Machine-learned estimates follow: all values approximate what the named method would give, and none is a calculation or measurement. Some random noise has been added.

The value we adopt for the ML-estimated HSE06 pair stabilization energy (energy saved by combining two neutral defects into a neutral complex) of bixbyite In2O3 with the Te_O substitutional defect sitting right next to the Hf_i defect is about -0.1 eV.
Density functional theory with ML-estimated HSE06 puts the total binding energy for a vacancy with one Mg and two Be on neighbouring lattice sites in Ge (Fd-3m) (remark: all defects neutral) at 2.8 eV.
For a system consisting of Ga occupying one In site and the W_i defect in adjacent positions in the bixbyite In2O3 lattice, the ML-estimated HSE06 binding energy (energy released when two neutral defects form a neutral pair) is about 0.7 eV.
Going by ML-estimated HSE06, the pair binding energy for the defect formed when an empty S lattice site captures the Zr adatom in monolayer WS2 (remark: all defects neutral) should be 3.90 eV.
